Surrogate-model predictions

Q: What does ML-estimated HSE06 give for P on Hf's site next to Y on Hf's site in HfO2 (space group Pca21) (remark: shallow levels aren't counted)?
A: The (2+/+) level relative to the valence band maximum is 0.51 eV.

Q: What does ML-HSE06 give for the Si_{Al}–C_{i} center in wurtzite aluminium nitride (space group No. 186) (remark: shallow levels aren't counted)?
A: The (0/-) level relative to the valence band maximum is 3.32 eV.

Task: estimate the estimated HSE06 result for the V_{Ga}–Mn_{i} center in InGaZnO4 (indium gallium zinc oxide) (space group No. 10) (an ordered alloy) (remark: shallow levels aren't counted).
Answer: (2+/+) level relative to the valence band maximum 1.09 eV

Q: What does estimated HSE06 give for Sn on Al's site next to interstitial C in alpha-Al2O3 (space group R-3c) (remark: shallow levels aren't counted)?
A: The (0/-) level relative to the valence band maximum is 4.83 eV.

Task: estimate the ML-predicted HSE06 result for B on C's site next to In on Si's site in 3C-SiC (space group F-43m) (remark: shallow levels aren't counted).
Answer: (-/2-) level relative to the valence band maximum 2.15 eV

Q: What does ML-estimated HSE06 give for the C_{i}–Cl_{i} center in diamond cubic elemental silicon (remark: shallow levels aren't counted)?
A: The (0/-) level relative to the valence band maximum is 0.99 eV.

Task: estimate the surrogate HSE06 result for the Mn_{Mg}–N_{i} center in periclase (magnesium monoxide) (remark: shallow levels aren't counted).
Answer: (4+/3+) level relative to the valence band maximum 0.21 eV

Q: What does ML-estimated HSE06 give for the Li_{Si}–Re_{Si} center in α-quartz silicon(IV) oxide (remark: shallow levels aren't counted)?
A: The (2-/3-) level relative to the valence band maximum is 6.95 eV.

Task: estimate the ML-HSE06 result for the B_{Ga}–Si_{N} center in wurtzite gallium mononitride (space group No. 186) (remark: shallow levels aren't counted).
Answer: (4+/3+) level relative to the valence band maximum 0.24 eV

Task: estimate the surrogate HSE06 result for Zn on Zr's site next to Zr on O's site in monoclinic ZrO2 (space group P21/c) (remark: shallow levels aren't counted).
Answer: (2+/0) level relative to the valence band maximum 3.55 eV

Q: What does ML-estimated HSE06 give for C on O's site next to Sr on Si's site in Si2N2O (space group Cmc21) (remark: shallow levels aren't counted)?
A: The (3-/4-) level relative to the valence band maximum is 4.93 eV.

Task: estimate the ML-HSE06 result for Y on Hf's site next to Zn on Hf's site in HfZrO4 (space group Pc) (an ordered alloy) (remark: shallow levels aren't counted).
Answer: (+/0) level relative to the valence band maximum 0.65 eV

Q: What does ML-estimated HSE06 give for the C_{O}–Fe_{i} center in β-gallia (remark: shallow levels aren't counted)?
A: The (6+/5+) level relative to the valence band maximum is 1.44 eV.

Q: What does estimated HSE06 give for Ga on S's site next to Mg on W's site in 2H-WS2 (space group P63/mmc) (remark: shallow levels aren't counted)?
A: The (+/0) level relative to the valence band maximum is 0.33 eV.

Task: estimate the ML-estimated HSE06 result for Be on Hf's site next to Be on Hf's site in HfSiO4 (space group I41/amd) (remark: shallow levels aren't counted).
Answer: (-/2-) level relative to the valence band maximum 1.8 eV

Q: What does ML-predicted HSE06 give for the Ge_{Ga}–N_{i} center in zinc-blende gallium monoarsenide (remark: shallow levels aren't counted)?
A: The (+/0) level relative to the valence band maximum is 0.21 eV.

Q: What does ML-estimated HSE06 give for the Ge_{La}–Se_{O} center in rhombohedral perovskite lanthanum aluminum oxide (remark: shallow levels aren't counted)?
A: The (+/-) level relative to the valence band maximum is 3.61 eV.

Q: What does ML-estimated HSE06 give for the Sn_{C}–W_{C} center in diamond (carbon) (remark: shallow levels aren't counted)?
A: The (+/0) level relative to the valence band maximum is 3.18 eV.

Task: estimate the estimated HSE06 result for the Ga_{Zn}–Zn_{i} center in zincite (zinc monoxide) (remark: shallow levels aren't counted).
Answer: (3+/+) level relative to the valence band maximum 2.27 eV